| Compound | Theory | Remark | Density [g/cm³] |
|---|---|---|---|
| amorphous S40Sb32Te28 | ML-r²SCAN+rVV10 | a learned potential made the glass | 4.78 |